* SrLa2Ru [P-3m1, no. 164]: ML-r2SCAN Im(ε) at 633 nm 16.8
* KLiSi2O5 [P2_1, no. 4]: ML-r2SCAN shifted to the HSE06 gap birefringence at 589 nm 0.0098